Estimates from a network trained on simulations for known or invented materials (not first-principles results).

NbRu7 (space group P4mm, No. 99), neutral Nb monovacancy (V(Nb)), Nb-rich; ML-r2SCAN; formation energy E_f 3.89 eV
Pt13Cu19 (space group Fm-3m, No. 225), neutral Pt monovacancy (V(Pt)), Pt-rich; ML-r2SCAN; formation energy E_f 0.75 eV
SrSnO3 (space group Pnma, No. 62), neutral O monovacancy (V(O)), O-rich; ML-r2SCAN; formation energy E_f 4.70 eV
Ba3SrNb2O9 (space group P-3m1, No. 164), neutral Nb monovacancy (V(Nb)), Nb-rich; ML-r2SCAN; formation energy E_f 14.13 eV
AgZn6InTe8 (space group P-42m, No. 111), neutral In monovacancy (V(In)), In-rich; ML-r²SCAN+rVV10; formation energy E_f 2.68 eV
BaSr2Ge (space group Cmcm, No. 63), neutral Ge monovacancy (V(Ge)), Ge-rich; ML-r2SCAN; formation energy E_f 2.36 eV
ZnFe3 (space group P4/mmm, No. 123), neutral Fe monovacancy (V(Fe)), Fe-rich; ML-r2SCAN; formation energy E_f 1.28 eV
Mg2CoRhIr2 (space group Cmcm), neutral Mg vacancy, Mg-rich; ML-r2SCAN; formation energy E_f 2.73 eV